Estimates for ideal, clean interfaces

Q: What does surrogate r²SCAN+rVV10 give for the RhSi (110)/Ni3Sn4 (001) interface?
A: The W_sep is 2.22 J m⁻².